Estimated by a model fitted to DFT

When Ca on Mg's site next to Na on Mg's site in rock-salt MgO is calculated with ML-predicted HSE06, the pair binding energy at total charge +1 is 0.34 eV.